Learned estimates of DFT results for possibly hypothetical materials:

single-layer α-In2Se3 (tetrahedral In down) on a Ca2N electrode / ML-r²SCAN+rVV10 with HSE06 band edges (remark: this method failed a lab check) / Ec − EF at the interface: 0.28 eV
monolayer MoSe2 on Ni(111) / ML-r²SCAN+rVV10 with HSE06 band edges (remark: this method failed a lab check) / Ec − EF at the interface: 0.82 eV
single-layer GaS on an As(0001) electrode / ML-r²SCAN+rVV10 with HSE06 band edges (remark: this method failed a lab check) / Ec − EF at the interface: 0.76 eV
single-layer SnSe on an Ag(100) electrode / ML-r²SCAN+rVV10 with HSE06 band edges (remark: this method failed a lab check) / Ec − EF at the interface: 0.58 eV